Estimates for ideal, clean interfaces

R-3m CaCN$_{2}$(11-20) with an I4/mmm OsAl$_{2}$(001) overlayer
functional: ML-r²SCAN+rVV10
work of separation: 1.2 J/m²

Im-3m Na(100) with a Pm-3m TiIr$_{3}$(100) overlayer
functional: ML-r²SCAN+rVV10
work of separation: 1.8 J/m²

P6/mmm LaZn5(10-10) on P63mc AlN(11-20)
functional: ML-r²SCAN+rVV10
remark: this method failed a lab check: work of separation
work of separation: 1.74 J/m²

P2$_{1}$3 PtAl(111) with a P4/mbm YB$_{4}$(100) overlayer
functional: ML-r²SCAN+rVV10
work of separation: 3.31 J/m²

P6/mmm AlB$_{2}$(10-11) with a Fm-3m Ir(100) overlayer
functional: ML-r²SCAN+rVV10
work of separation: 5.14 J/m²

P6$_{3}$/mmc Zn(0001) with a Pm-3m HoTl(100) overlayer
functional: ML-r²SCAN+rVV10
work of separation: 2.13 J/m²

P6$_{3}$/mmc AgCoO$_{2}$(0001) with a P2$_{1}$/m HfS$_{3}$(001) overlayer
functional: ML-r²SCAN+rVV10
work of separation: 1.02 J/m²

C2 Ni5Ge3(100) on F-43m HoNiSb(110)
functional: ML-r²SCAN+rVV10
remark: this method failed a lab check: work of separation
work of separation: 2.56 J/m²

Fm-3m Al(111) with a F-43m NiMnSb(110) overlayer
functional: ML-r²SCAN+rVV10
work of separation: 2.11 J/m²

R32 Ni3S2(10-11) on P4mm BaTiO3(100)
functional: ML-r²SCAN+rVV10
remark: this method failed a lab check: work of separation
work of separation: 1.25 J/m²

P6$_{3}$mc ZnO(10-10) with a Pnma Sr$_{2}$Sn(100) overlayer
functional: ML-r²SCAN+rVV10
work of separation: 1.61 J/m²

P63/mmc Mg(0001) on P42/mnm IrO2(110)
functional: ML-r²SCAN+rVV10
work of separation: 3.56 J/m²

Pnma SrNbO$_{3}$(101) with a P4/nmm PaAs$_{2}$(001) overlayer
functional: ML-r²SCAN+rVV10
work of separation: 1.79 J/m²

film of Pb(001) on fluorite-type CeO$_{2}$(111)
functional: ML-r²SCAN+rVV10
remark: this method failed a lab check: a work of adhesion's change between two substrates
work of separation: 0.68 J/m²

P4$_{1}$2$_{1}$2 TeO$_{2}$(100) with a R-3m RbYS$_{2}$(11-20) overlayer
functional: ML-r²SCAN+rVV10
work of separation: 0.86 J/m²

Pm-3m RuAl(111) with a P4/mmm FeNi(101) overlayer
functional: ML-r²SCAN+rVV10
work of separation: 4.24 J/m²

P6$_{3}$/mcm Zr$_{5}$Al$_{3}$C(0001) with a Pm-3m SmRh(111) overlayer
functional: ML-r²SCAN+rVV10
work of separation: 3.73 J/m²

Immm RbO(013) with a Pm-3m PbTiO$_{3}$(110) overlayer
functional: ML-r²SCAN+rVV10
work of separation: 0.4 J/m²

Fd-3m ZrW$_{2}$(110) with a P6$_{3}$/mcm Y$_{5}$Ge$_{3}$(10-10) overlayer
functional: ML-r²SCAN+rVV10
work of separation: 3.58 J/m²

P-4m2 InGaP$_{2}$(100) [zincblende (110)] with an Imma NiFe$_{2}$O$_{4}$(100) [spinel (110)] overlayer
functional: ML-r²SCAN+rVV10
work of separation: 1.54 J/m²

P4/mmm FePt(001) with a Fm-3m HfB$_{12}$(100) overlayer
functional: ML-r²SCAN+rVV10
work of separation: 5.48 J/m²

I4/m Ga2Te5(100) on P-3m1 SrMg2Sb2(0001)
functional: ML-r²SCAN+rVV10
work of separation: 0.37 J/m²

Pnnm PtGe$_{2}$(010) with an I4/m Ti$_{5}$Se$_{4}$(110) overlayer
functional: ML-r²SCAN+rVV10
work of separation: 1.06 J/m²

Pm-3m LaZn(110) on P-3m1 Ni2In3(01-11)
functional: ML-r²SCAN+rVV10
work of separation: 2.13 J/m²